These calculated values have been blurred a little, so none is exact.

Property: conduction band offset (film relative to the substrate); system: the ZnTe(110) (F-43m)/ZnS(110) (F-43m) heterojunction; approximate r2SCAN+rVV10 with HSE06 band edges value: -0.66 eV.
Question: For vacancy-mediated Mo diffusion on the Au sublattice in fcc Au, what is the maximum E_saddle among steps that move the dopant in approximate DFT (r2SCAN)? Answer: about 1.55 eV.
When Si-site Ga at the junction of amorphous Ti0.33(Si,Ge)0.67 with Si0.5Ge0.5 (sample no. 4, layer 3, site no. 2, local environment: 1 Ge, 3 Si) is treated with approximate r2SCAN (VASP, relaxed), the n-SBH change is 0.5 eV.
Next is the vacancy–Ga complex (V_{O}–Ga_{Al}) in sapphire (Al2O3) (remark: some electrons of Ga_Al(-2) may be the host's own), where approximate hybrid DFT (HSE06) puts the complex binding energy (positive = bound) for n-type limit, EF = Ec at 1.4 eV.
Turning to vacancy-mediated W diffusion on the Ag sublattice in fcc Ag (remark: The lowest form has the vacancy as far from the guest as the definition allows, so they may repel, and be kept together only by the definition), the approximate DFT (r2SCAN) diffusional activation energy amounts to about 1.89 eV.
Density functional theory with approximate hybrid DFT (HSE06) puts the metastable trap depth Ec − Et (0/1-) for the Ca–C complex (Ca_{Ga}–C_{O}) in monoclinic Ga2O3 at about 0.52 eV.
Approximate hybrid DFT (HSE06) | indium substituted for germanium or silicon at the interface of Si0.5Ge0.5 grown on Si(001) (1.69×10¹⁴ per cm²) (remark: the alloy is an ordered stand-in) | E(impurity in Si0.5Ge0.5) − E(impurity in Si) | about -0.33 eV
